# Predictions of a model fitted to DFT for materials that may not exist (not first-principles results)

We ran ML-DFT (r2SCAN) on the cobalt aluminum germanide Co2Al2Ge (space group P-3m1) and found that its elastic anisotropy index Aᵁ is 0.112. When Ca5N2Po2 (space group C2/m) is calculated with ML-DFT (r2SCAN), the elastic anisotropy index Aᵁ is 1.18. When CuAg2GeS4 (space group I-4) is calculated with ML-DFT (r2SCAN), the elastic anisotropy index Aᵁ is 1.17. When Ta2NbGa intermetallic (space group Fm-3m) is calculated with ML-DFT (r2SCAN), the elastic anisotropy index Aᵁ is 1.24. We ran ML-DFT (r2SCAN) on the promethium silicide Pm5Si3 (space group I4/mcm) and found that its elastic anisotropy index Aᵁ is 0.32. We ran ML-DFT (r2SCAN) on the scandium silver silicide ScAg7Si2 (space group I4/mmm) and found that its elastic anisotropy index Aᵁ is 1.28. When ScSe2H (space group Pmn2_1) is calculated with ML-r2SCAN+rVV10, the elastic anisotropy index Aᵁ is 1.70. When SiCu2Al3 (space group P4/mmm) is calculated with ML-DFT (r2SCAN), the elastic anisotropy index Aᵁ is 1.37. We ran ML-DFT (r2SCAN) on Ba4Pa4O11 (space group P4/mmm) and found that its elastic anisotropy index Aᵁ is 0.48. We ran ML-DFT (r2SCAN) on the titanium copper platinum silicide Ti2Cu4PtSi3 (space group P-4m2) and found that its elastic anisotropy index Aᵁ is 0.65. When the barium strontium titanium oxide BaSrTiO4 (space group Pnma) is calculated with ML-DFT (r2SCAN), the elastic anisotropy index Aᵁ is 0.33. When CaNiCo4 intermetallic (space group P-6m2) is calculated with ML-DFT (r2SCAN), the elastic anisotropy index Aᵁ is 0.196. When La2EuTl intermetallic (space group Pm-3m) is calculated with ML-DFT (r2SCAN), the elastic anisotropy index Aᵁ is 0.33. When Hf6Fe7 intermetallic (space group R-3m) is calculated with ML-DFT (r2SCAN), the elastic anisotropy index Aᵁ is 0.175. When BIr3Ga2 (space group P4/mmm) is calculated with ML-DFT (r2SCAN), the elastic anisotropy index Aᵁ is 0.70. When MnRh2Ni5 intermetallic (space group P3m1) is calculated with ML-DFT (r2SCAN), the elastic anisotropy index Aᵁ is 0.52. When the magnesium aluminum phosphide Mg6AlP (space group Pmm2) is calculated with ML-DFT (r2SCAN), the elastic anisotropy index Aᵁ is 0.57. When the rubidium yttrium selenide RbYSe2 (space group R-3m) is calculated with ML-r2SCAN+rVV10, the elastic anisotropy index Aᵁ is 0.60. When YPt4Ge2 (space group P42/mnm) is calculated with ML-DFT (r2SCAN), the elastic anisotropy index Aᵁ is 0.56. When Dy12V5Ga5Sn2 (space group Cmmm) is calculated with ML-DFT (r2SCAN), the elastic anisotropy index Aᵁ is 0.37. We ran ML-DFT (r2SCAN) on Ti3Au4In intermetallic (space group P-42m) and found that its elastic anisotropy index Aᵁ is 1.69. When BaSi2As2 (space group P4_2mc) is calculated with ML-r2SCAN+rVV10, the elastic anisotropy index Aᵁ is 0.193. We ran ML-DFT (r2SCAN) on CaNiGa2Al2 intermetallic (space group Cmcm) and found that its elastic anisotropy index Aᵁ is 0.35. We ran ML-DFT (r2SCAN) on Sc2MgCu intermetallic (space group R-3) and found that its elastic anisotropy index Aᵁ is 1.41.